Approximate values from a learned model for real and hypothetical materials

Gd2Nb2O7Cl2 in C2/m; ML-HSE06; estimated VBM–CBM gap 4.16 eV
Zn3RhSe8 in Pm; ML-HSE06; estimated VBM–CBM gap 0.00 eV
SrIn2Si2 in P-3m1; ML-HSE06; estimated VBM–CBM gap 0.00 eV
KLiNp2S4 in R-3m; ML-HSE06; estimated VBM–CBM gap 1.12 eV
Gd2Mg4Cu8O11 in Pnnm; ML-HSE06; estimated VBM–CBM gap 2.93 eV
Zn6GaHfTiO4N5 in Cc; ML-HSE06; estimated VBM–CBM gap 3.02 eV
Rb2PdSe2 in Immm; ML-HSE06; estimated VBM–CBM gap 1.79 eV
LiCuBeSiO4 in I-4; ML-HSE06; estimated VBM–CBM gap 3.38 eV
SrYCuTeSe2 in Cmcm; ML-HSE06; estimated VBM–CBM gap 1.45 eV
TiTh2GeSi4 in Cmcm; ML-HSE06; estimated VBM–CBM gap 0.00 eV
K4PrTa2Cl17 in Fm-3m; ML-HSE06 (remark: 4f levels left out); estimated VBM–CBM gap 3.82 eV
La3AsSb2 in P-3m1; ML-HSE06; estimated VBM–CBM gap 0.00 eV
HfCo3C20O18F24 in P-1; ML-HSE06; estimated VBM–CBM gap 3.97 eV
Rb13Ag2P5 in P6_3/mmc; ML-HSE06; estimated VBM–CBM gap 0.87 eV
K5SeO6 in C2/m; ML-HSE06; estimated VBM–CBM gap 0.51 eV
Ca2TaMoO6 in I2_12_12_1; ML-HSE06; estimated VBM–CBM gap 2.26 eV